Crystal; Theory; Remark; Total dielectric constant (electronic + ionic)
amorphous Si0.6Ba0.29Zr0.11O1.29N0.28; ML-DFT-r2SCAN; a learned potential made the glass; 10